Estimated by a model fitted to DFT

| crystal | system | theory | neutral complex dissociation energy [eV] |
|---|---|---|---|
| bixbyite In2O3 | O monovacancy and Zn at a site normally held by In side by side | surrogate HSE06 | 3.15 |